# Output of a DFT surrogate

According to ML-r2SCAN+rVV10, the PdSe2(001) (Pbca)/TbN(100) (Fm-3m) interface (remark: this method failed a lab check) has a work of separation of 0.7 J/m².

At the ML-r2SCAN+rVV10 level, Zr2Bi [I4/mmm] shows a formation energy of -0.4 eV/atom.